Values estimated by a neural network for materials that may not exist:

* Ge3 O6 W1 [P3m1]: ML-DFT-r2SCAN (remark: without LO-TO splitting) top zone-centre optical mode 896 cm-1
* Mn1 O6 Sm2 Ti1 [P21/c]: ML-r2SCAN+U (remark: without LO-TO splitting) top zone-centre optical mode 670 cm-1
* Be2 O6 Pa1 Rb3 [P-3m1]: ML-DFT-r2SCAN (remark: without LO-TO splitting) top zone-centre optical mode 1043 cm-1
* KLu2ScMn4O11 [C2/c]: ML-r2SCAN+U (remark: without LO-TO splitting) top zone-centre optical mode 696 cm-1
* Al2 F4 Se1 [Cmmm]: ML-DFT-r2SCAN (remark: without LO-TO splitting) top zone-centre optical mode 647 cm-1
* S2 Sn2 U3 [R-3m]: ML-DFT-r2SCAN (remark: without LO-TO splitting) top zone-centre optical mode 272 cm-1
* Cu2 Hg1 O4 Si1 [Pmn21]: ML-DFT-r2SCAN (remark: without LO-TO splitting) top zone-centre optical mode 926 cm-1
* In4 Mo2 O9 [P-3c1]: ML-DFT-HSE06 (remark: without LO-TO splitting) top zone-centre optical mode 674 cm-1